Approximate values from a learned model

According to ML-r2SCAN meta-GGA, Ni4Zn5 (I4/mmm, #139) has a rms Fermi velocity of 5.0 ×10⁵ m/s.